Machine-learning estimates, not calculations

According to estimated r2SCAN, interstitial Zr, q = +4 in ZnS (zinc-blende) has a hopping barrier for long-range diffusion of 1.74 eV.

At the ML-predicted HSE06 level, Ti in place of one In atom next to interstitial C in bixbyite In2O3 (remark: shallow levels aren't counted) shows a +5/+3 level relative to the VBM of 1.4 eV.

According to estimated HSE06, a vacancy of O next to interstitial N in HfO2 in Pca21 has a fixed-charge binding energy for v_O(+2) + N_i(+2) → v_O–N_i(+4) of 0.08 eV.

According to surrogate HSE06, the As_O-Mg_Ga pair in InGaZnO4 in P2/m (an ordered alloy) (remark: shallow levels aren't counted) has a transition level above valence band (0/-1) of 2.3 eV.

At the surrogate HSE06 level, the Fe_Ti substitutional defect as a nearest neighbour of Ti occupying one O site in rutile TiO2 shows a reaction energy gain for Fe_Ti(-1) + Ti_O(+1) → Fe_Ti–Ti_O(0) of 1.11 eV.

According to ML-HSE06, C on O's site next to I on O's site in α-Al2O3 has a neutral complex dissociation energy of 5.19 eV.

At the ML-predicted HSE06 level, Ti atom at an interstitial site in charge state +3 in 3C-SiC shows a hopping barrier for long-range diffusion of 2.85 eV.

At the ML-predicted HSE06 level, a single Ag atom replacing Mo adjacent to one Fe atom in place of a host Mo atom in molybdenite (MoS2) in P63/mmc shows a pair binding energy for a Fermi level at the conduction band's bottom of -0.06 eV.

According to ML-predicted HSE06, the Cd-on-Mg substitution in the first coordination shell of Al occupying one Mg site in MgO in Fm-3m has a binding energy with pair and constituents neutral of 0.65 eV.

According to ML-estimated HSE06, I on O's site next to interstitial Cu in rhombohedral LaAlO3 in R-3c (remark: shallow levels aren't counted) has a transition level below conduction band (+4/+3) of 4.9 eV.

According to surrogate HSE06, substitutional N on the C sublattice paired with a K_i interstitial in cubic diamond (C) has a binding energy evaluated at the conduction band's bottom of 2.66 eV.

At the ML-HSE06 level, the first-neighbour pair formed by In substituting for Ga and the Ta-on-Ga substitution in wurtzite GaN shows an equilibrium binding energy at the conduction band's bottom of 0.1 eV.

At the estimated HSE06 level, a nearest-neighbor pair of a K_i interstitial and a scandium atom occupying a silicon site in quartz (SiO2) in P3221 (remark: shallow levels aren't counted) shows a transition level above valence band (+1/0) of 0.81 eV.

At the estimated HSE06 level, interstitial C beside an Y vacancy in cubic Y2O3 in Ia-3 (remark: shallow levels aren't counted) shows a transition level for +2/+1 relative to the VBM of 1.09 eV.

At the ML-estimated r2SCAN level, Zn migration by the vacancy mechanism in TiSi2 in Fddd (C54, on Si's site, paired with a vacancy of Si) shows a migration barrier of 1.09 eV.

According to ML-predicted HSE06, Si on the N sublattice next to one Mn atom in place of a host Al atom in wurtzite AlN (remark: shallow levels aren't counted) has a ε(+3/+2) referenced to the valence band edge of 1.22 eV.